PbCu9YbRb2Se9 (Pmm2) by ML-rev-vdW-DF2 => estimated band gap E_g 0.0 eV